Estimated by a model fitted to DFT

ML-estimated HSE06 hybrid DFT run on monoclinic HfO2 (space group P21/c), As on O's site next to interstitial O (remark: shallow levels aren't counted) finished: E(3+/+) - E_VBM = 2.46 eV